At the ML-r2SCAN level, Ge₂Pd₇Y [I4/mmm, #139] shows a predicted band gap of 0.00 eV.
According to ML-r2SCAN, SrCu2SiSe4 [P21212] (temperature: 300) has a mean lattice thermal conductivity with one isotope of each element at 300 K by the Boltzmann equation in r2SCAN of 0.76 W/(m K).
According to ML-r2SCAN with HSE06 band edges, the point defect P(O) in Ca₃O₉Si₂Zr [P2₁/c, #14] (defect formation energy minimized over growth conditions) (remark: further charges may be stable) has a formation energy with Fermi level in mid gap of 2.92 eV.
According to ML-r2SCAN+rVV10, amorphous Ti36La34Nb30 oxide (remark: a learned potential made the glass) has a formation energy of -3.38 eV/atom.
According to ML-r2SCAN, the (1 2̄ 0) face of GdIn₃O₆ [P1̄, #2] (from the bulk band edges) has an ionization energy of 6.49 eV.
At the ML-HSE06 level, the point defect Mg(Sc) in ScOCl (scandium oxychloride) [Pmmn, #59] (remark: further charges may be stable) shows a transition level above valence band (0/-1) of 0.66 eV.
At the ML-r2SCAN level, cadmium selenide (0001) with a Sc₅Pb₃ overlayer shows an interface energy of -1.46 J/m².
At the ML-HSE06 level, the (0001) face of CaLiP₃Si₃Zn [P6₃mc, #186] (from the bulk band edges) shows an ionization energy of 3.40 eV.
At the ML-r2SCAN with HSE06 band edges level, HfMo2 on GaN(10-10) (remark: this method failed a lab check) shows an electron barrier of 0.74 eV.
At the ML-r2SCAN level, crystalline Hf₃MoC₄ on amorphous zirconia, with 4.5 interfacial O atoms per nm² (remark: a learned potential made the glass; this method failed a lab check) shows an effective work function of 3.63 eV.
According to ML-r2SCAN with HSE06's shift, a-Se-Hf (29 at.% Hf, balance Se) (remark: a learned potential made the glass; this method failed a lab check) has a predicted Tauc gap of 2.09 eV.
According to ML-r2SCAN, Y3AsSe3 [Pm-3m] has a static permittivity of 25.3.
According to ML-r2SCAN, Rh4YAs3 [P6/mmm] has a predicted band gap of 0.00 eV.
According to ML-r2SCAN+rVV10, a-Sb-Ge-Se-Te (19 at.% Ge, 17 at.% Se and 10 at.% Te, balance Sb) (remark: a learned potential made the glass) has a density of 5.74 g/cm³.
According to ML-r2SCAN, the (1 1 1̄) face of Be₄N₄Zr [P2/c, #13] has a surface energy of 1.26 J/m2.
According to ML-r2SCAN+rVV10, BaS₆Sb₂Sn [Pmc2₁, #26] has a mean electron mass of 0.45 m_e.
According to ML-r2SCAN, Ti(CO₃)₂ (titanium(IV) carbonate) [Pa3̄, #205] (remark: without LO-TO splitting) has a top optical phonon of 1615 cm-1.
According to ML-r2SCAN+rVV10, amorphous silicon titanium aluminum oxide (Si₀.₇₇Ti₀.₂Al₀.₀₃O₁.₉₈₅) (remark: a learned potential made the glass) has a formation energy of -3.02 eV/atom.
At the ML-r2SCAN level, a-Te-Si-In (24 at.% Si and 13 at.% In, balance Te) (remark: a learned potential made the glass) shows a static dielectric constant of 13.5.
According to ML-r2SCAN, the (2 0 1) face of IrSbTe [P2₁3, #198] has a surface energy of 1.28 J/m2.
At the ML-RPBE level, the (1 0 0) face of BCo₃Er [Pm3̄m, #221] shows an adsorption energy of H by RPBE of -0.76 eV.
According to ML-r2SCAN, Al-doped Rh at 750 K has a free energy of segregation to grain boundaries of -0.17 eV.
According to ML-r2SCAN, F₇NaPSe₂ [C2/m, #12] has a mean electron mass of 5.0 m_e.
At the ML model of the study of a defect (r2SCAN, against HSE06's band edges) level, the point defect Nᵢ in AlGa₂InO₆ [C2/c, #15] (remark: further charges may be stable) shows a defect's formation energy in mid-gap, under the growth that favours it of 5.69 eV.